# ML estimates for real and hypothetical materials (not first-principles results)

Formula	Theory	Remark	Work of separation [J/m²]
LiC (112) (Immm)/CaTiO3 (010) (Pnma) junction	ML-r2SCAN+rVV10	this method failed a lab check	1.33
PrPt2 (111) (Fd-3m)/GeF2 (100) (P2_12_12_1) junction	ML-r2SCAN+rVV10	this method failed a lab check	2.53
Fd-3m PrMg2(110) on P2/c ScTaO4(010)	ML-r2SCAN+rVV10	this method failed a lab check	1.39
Gd3NbO7 (111) (Cmcm)/CuInTe2 (110) (I-42d) junction, fit 2	ML-r2SCAN+rVV10	this method failed a lab check	0.89
Ir (100) (Fm-3m)/IrP3 (100) (Im-3) junction	ML-r2SCAN+rVV10	this method failed a lab check	3.89
InOF (100) (Fddd)/Pt (100) (Fm-3m) junction	ML-r2SCAN+rVV10	this method failed a lab check	1.55
Pm-3m BaNbO3(100) on Pm-3m TaIr3(111)	ML-r2SCAN+rVV10	this method failed a lab check	2.96
ZrSiSe (001) (P4/nmm)/SrMoO4 (001) (I4_1/a) junction	ML-r2SCAN+rVV10	this method failed a lab check	0.40
AgInSe2 (110) (I-42d)/LaFeO3 (110) (Pnma) junction, fit 3	ML-r2SCAN+rVV10	this method failed a lab check	0.93
YF3 (010) (Pnma)/SrTa2O6 (010) (C222_1) junction	ML-r2SCAN+rVV10	this method failed a lab check	1.04
YMg (110) (Pm-3m)/Ca4Sb2O (001) (I4/mmm) junction	ML-r2SCAN+rVV10	this method failed a lab check	0.92
VN (100) (Fm-3m)/Ta5Ge3 (110) (I4/mcm) junction, fit 2	ML-r2SCAN+rVV10	this method failed a lab check	3.05
ScAl3 (110) (Pm-3m)/CuBS2 (101) (I-42d) junction	ML-r2SCAN+rVV10	this method failed a lab check	1.84
Sb (0001) (R-3m)/HfH2 (101) (I4/mmm) junction	ML-r2SCAN+rVV10	this method failed a lab check	0.96
In4Se3 (100) (Pnnm)/Ga2Te5 (101) (I4/m) junction	ML-r2SCAN+rVV10	this method failed a lab check	0.54
ScSi (010) (Cmcm)/Cs2S (101) (Pnma) junction	ML-r2SCAN+rVV10	this method failed a lab check	0.48
Au (111) (Fm-3m)/HfSe2 (0001) (P-3m1) junction	ML-r2SCAN+rVV10	this method failed a lab check	0.60
In (110) (I4/mmm)/InGaZnO4 (11-20) (R3m) junction	ML-r2SCAN+rVV10	this method failed a lab check	1.08
SrZnO2 (001) (Pnma)/SnO2 (101) (P4_2/mnm) junction	ML-r2SCAN+rVV10	this method failed a lab check	2.29
TaB2 (10-11) (P6/mmm)/MgCu2 (111) (Fd-3m) junction	ML-r2SCAN+rVV10	this method failed a lab check	2.96
P-6m2 WC(10-10) on Fddd Sc2S3(001)	ML-r2SCAN+rVV10	this method failed a lab check	0.87
P41212 SiO2(001) on Fm-3m CdF2(111)	ML-r2SCAN+rVV10	this method failed a lab check	1.83
C2/m BaBiO3(10-1) on Fd-3m C(110), fit 2	ML-r2SCAN+rVV10	this method failed a lab check	2.38
Ta3AlC2 (0001) (P6_3/mmc)/HfMo2 (111) (Fd-3m) junction	ML-r2SCAN+rVV10	this method failed a lab check	6.02